Properties predicted by machine learning for possibly hypothetical materials (not first-principles results).

| Compound | Space group | System | Theory | Remark | Result |
|---|---|---|---|---|---|
| BaCd$_9$O$_{12}$Sr$_2$ | P1, no. 1 | - | ML-r²SCAN+rVV10 | - | electron band mass 0.25 m_e |
| ordered Mg$_{0.25}$Cd$_{0.25}$Zn$_{0.5}$Se | I$\bar{4}$2m, no. 121 | chromium replacing magnesium ($\mathrm{Cr_{Mg}}$) | ML-DFT-HSE06 | further charges may be stable | ε(+/0) − E$_v$ 0.7 eV |
| LiLa2CuTeS3 | Cmcm | - | ML-r²SCAN+rVV10 | - | effective mass of a hole (m*$_h$) 1.1 m_e |
| BiO$_6$SbSr$_2$ | R$\bar{3}$, no. 148 | (0001) face, from the bulk band edges | ML-DFT-HSE06 | - | ionization potential (IP) 4.0 eV |
| Ba$_{0.5}$Sr$_{0.5}$Sn$_{0.5}$Ti$_{0.5}$O$_3$/Sr$_{0.5}$Pb$_{0.5}$Sn$_{0.75}$Ge$_{0.25}$O$_3$ heterojunction, (001) orientation, at the in-plane lattice constant of NaNbO$_3$ | - | - | an ML model of a dielectric-dependent hybrid+SOC | this method failed a lab check | CBO (Sr$_{0.5}$Pb$_{0.5}$Sn$_{0.75}$Ge$_{0.25}$O$_3$ relative to Ba$_{0.5}$Sr$_{0.5}$Sn$_{0.5}$Ti$_{0.5}$O$_3$) -1.4 eV |
| Ca$_9$Fe$_8$Ga$_{11}$Ir$_9$ | P4$_2$/mnm, no. 136 | - | ML-DFT-r2SCAN | - | estimated band gap E$_g$ 0.0 eV |
| BaSiSr | P4/nmm, no. 129 | - | ML-DFT-r2SCAN | without LO-TO splitting | highest optical phonon frequency at Γ 208 cm⁻¹ |
| a-Ge$_{20}$Se$_{65}$Si$_{15}$ | - | - | ML-r²SCAN+rVV10 | a learned potential made the glass | density 3.8 g/cm^3 |
| monolayer PtS2 on NbN(100) | - | - | ML-r²SCAN+rVV10 with HSE06 band edges | this method failed a lab check | Schottky barrier to the conduction band 0.9 eV |
| ordered FeSn$_{1.5}$Ge$_{1.5}$C | P$\bar{4}$m2, no. 115 | - | ML-r²SCAN, quasi-harmonic to first order | - | direction-averaged linear expansion coefficient α$_L$(300 K) computed with the r2SCAN functional 10 ppm/K |
| InMn$_5$Ti$_6$ | Immm, no. 71 | - | ML-DFT-r2SCAN | - | incompressibility 90 GPa |
| Au$_2$Ca$_4$Pd | R$\bar{3}$m, no. 166 | - | ML-DFT-r2SCAN | - | estimated band gap E$_g$ 0.0 eV |
| Sr$_3$V$_2$O$_8$(0001) on top of hexagonal CdSe(0001)A | - | - | ML-r²SCAN+rVV10 with HSE06 band edges | - | VBO (Sr$_3$V$_2$O$_8$ relative to CdSe) -1.9 eV |
| β-Al1.5Ga0.5O3/β-Al0.75Ga1.25O3 on β-Ga2O3(001) | - | - | an ML model of a dielectric-dependent hybrid+SOC | this method failed a lab check | CBO (β-Al$_{0.75}$Ga$_{1.25}$O$_3$ relative to β-Al$_{1.5}$Ga$_{0.5}$O$_3$) -0.6 eV |
| Cs$_8$Pt$_6$Th | R$\bar{3}$, no. 148 | oxygen replacing thorium ($\mathrm{O_{Th}}$) | ML-DFT-HSE06 | further charges may be stable | ε(+/0) − E$_v$ 0.4 eV |
| Gd$_{20}$O$_3$S$_{38}$Se$_3$Tc$_3$ | Cc, no. 9 | - | ML-optB86b-vdW | - | E$_f$ -1.9 eV atom⁻¹ |
| a-Nb$_2$O$_5$-TiO$_2$-HfO$_2$ (29.7 mol% HfO$_2$ and 29 mol% Nb$_2$O$_5$, balance TiO$_2$) | - | - | ML-r²SCAN+rVV10 | a learned potential made the glass | E$_{form}$ -3.2 eV atom⁻¹ |
| Pt3Pb on Ge(001) | - | - | ML-r²SCAN with HSE06 band edges | this method failed a lab check | Schottky barrier to the conduction band 0.7 eV |
| Sb$_3$Si | Pm$\bar{3}$m, no. 221 | - | ML-DFT-PBEsol | - | electron-phonon resistivity at 300 K 11 μΩ cm |
| Au$_6$SnSr$_2$ | Fm$\bar{3}$m, no. 225 | (311) face | ML-DFT-r2SCAN | - | γ$_{surf}$ 0.6 J m-2 |
| Na(110)/Mo-ended cubic perovskite-structured SrMoO$_3$(001) | - | - | ML-r²SCAN+rVV10 | this method failed a lab check | interfacial work of separation 1.3 J m-2 |
| a-HfO$_2$-SiO$_2$-Ga$_2$O$_3$-SnO$_2$ (25.7 mol% SiO$_2$, 13.4 mol% SnO$_2$ and 11.7 mol% Ga$_2$O$_3$, balance HfO$_2$) | - | - | ML-DFT-r2SCAN | a learned potential made the glass | ε$_s$ 12 |
| TaPt$_2$/GaN(000$\bar{1}$) Schottky contact | - | - | ML-r²SCAN with HSE06 band edges | this method failed a lab check | Schottky barrier to the conduction band 1.3 eV |
| Ga$_2$PbSe$_{12}$Sr$_3$Ta$_2$ | R$\bar{3}$, no. 148 | neutral selenium vacancy ($\mathrm{V_{Se}}$), Se-rich chemical potentials | ML-DFT-r2SCAN | - | formation enthalpy 2.1 eV |